Surrogate-model predictions

surrogate HSE06 gives the nearest-neighbour configuration of substitutional Fe on the Hf site and substitutional Be on the Hf site in monoclinic HfO2 (remark: shallow levels aren't counted) a 0/-1 level, VBM-referenced of 1.24 eV.
surrogate HSE06 gives Zn on Si's site next to interstitial Cr in α-quartz SiO2 (space group P3221) (remark: shallow levels aren't counted) a location of ε(0/-1) above the valence band edge of 3.46 eV.
estimated HSE06 predicts that the nearest-neighbour configuration of an interstitial Ga atom and the Li_i defect in beta-Ga2O3 (remark: shallow levels aren't counted) has a (+2/0) level measured from the valence band maximum of 4.13 eV.
estimated HSE06 predicts that Hf on Si's site next to In on Si's site in β-Si3N4 (space group P63/m) (remark: shallow levels aren't counted) has a ε(-2/-3) referenced to the valence band edge of 5.33 eV.
surrogate HSE06 predicts that a vacancy of Si next to interstitial Li in 3C-SiC (remark: shallow levels aren't counted) has a +1/0 level relative to the VBM of 0.39 eV.
ML-predicted HSE06 gives one Cl atom in an interstitial position paired with a single Ge atom replacing Al at nearest-neighbour distance in sapphire (Al2O3) (remark: shallow levels aren't counted) a (+2/+1) level measured from the valence band maximum of 2.76 eV.
surrogate HSE06 predicts that a complex of substitutional La on the Al site and B on the Al sublattice at nearest-neighbour separation in wurtzite AlN (remark: shallow levels aren't counted) has a ε(0/-1) − E_V of 5.51 eV.
ML-HSE06 gives a complex of a P_Zr substitution and a missing O atom in monoclinic ZrO2 (remark: shallow levels aren't counted) a transition level above valence band (+1/0) of 4.05 eV.
estimated HSE06 gives W in place of one B atom beside Hf replacing a B atom in BN (space group F-43m) (remark: shallow levels aren't counted) a transition level above valence band (+1/0) of 3.94 eV.
surrogate HSE06 gives a nearest-neighbor pair of a Ga_Si substitution and Ag substituting for Si in diamond cubic Si (space group Fd-3m) (remark: shallow levels aren't counted) a 0/-1 charge-state transition energy above the VBM of 0.66 eV.
ML-predicted HSE06 predicts that the nearest-neighbour configuration of substitutional Sn on the Ge site and one Mg atom in place of a host Si atom in zinc-blende SiGe (an ordered alloy) (remark: shallow levels aren't counted) has a transition level above valence band (-1/-2) of 0.55 eV.
surrogate HSE06 gives lithium substituting for gallium paired with a Sn_Ga substitution in wurtzite GaN (space group P63mc) (remark: shallow levels aren't counted) a location of ε(+1/0) above the valence band edge of 0.22 eV.